A fitted model's guesses for materials that may not exist (not calculations):

[ML-r2SCAN] SmCu2Sn2 (P4/nmm): electron-phonon resistivity at 300 K = 18.2 μΩ cm
[ML-r2SCAN] Rh4CuGa5 (P4/mmm): electron-phonon resistivity at 300 K = 16.1 μΩ cm
[ML-r2SCAN] AlGeBi (I4/mmm): electron-phonon resistivity at 300 K = 20.6 μΩ cm
[ML-PBEsol] Ta4Cd2O (C2/m): electron-phonon resistivity at 300 K = 31.0 μΩ cm
[ML-PBEsol] Fe3S (P6322): electron-phonon resistivity at 300 K = 58 μΩ cm
[ML-PBEsol+SOC] NiAs-type IrSb: electron-phonon resistivity at 300 K = 24.6 μΩ cm
[ML-r2SCAN] Be38In8CuAg6Ru2 (Cm): electron-phonon resistivity at 300 K = 23.2 μΩ cm
[ML-r2SCAN] HfNiAg (I4mm): electron-phonon resistivity at 300 K = 12.6 μΩ cm
[ML-PBEsol+SOC] ThNi2H2 (P6/mmm): electron-phonon resistivity at 300 K = 17.9 μΩ cm
[ML-PBEsol] Hf6TaSi6Ir10 (P-4): electron-phonon resistivity at 300 K = 104 μΩ cm
[ML-r2SCAN] LaY2Al3 (P4/mmm): electron-phonon resistivity at 300 K = 34.1 μΩ cm
[ML-r2SCAN] MnInBiAu6 (P21/m): electron-phonon resistivity at 300 K = 25.6 μΩ cm
[ML-r2SCAN] Zr2Cu3Al (P63/mcm): electron-phonon resistivity at 300 K = 52 μΩ cm
[ML-r2SCAN] TlRhBi (F-43m): electron-phonon resistivity at 300 K = 34.5 μΩ cm
[ML-PBEsol+SOC] SrPtGe3 (I4mm): electron-phonon resistivity at 300 K = 21.6 μΩ cm
[ML-r2SCAN] ThSn2N (P4/nmm): electron-phonon resistivity at 300 K = 26.9 μΩ cm